Surrogate-model predictions (not calculations):

We ran ML-r²SCAN on the (11-22) surface of KBiTeO6 in P312 and found that its ionisation energy is 6.71 eV.

We ran ML-r2SCAN+rVV10 on a (112̄0)-oriented surface of rhombohedral Sr₃WO₆ in R3̄, No. 148 and found that its ionisation energy is 4.35 eV.

We ran ML-LDA on a (111̄)-oriented surface of monoclinic Rb₂BaSiO₄ in C2/m, No. 12 and found that its ionisation energy is 3.52 eV.

When a (112)-oriented surface of tetragonal ZnNi(CN)₄ in P4₂/mcm, No. 132 is calculated with ML-r²SCAN, the ionisation energy is 6.54 eV.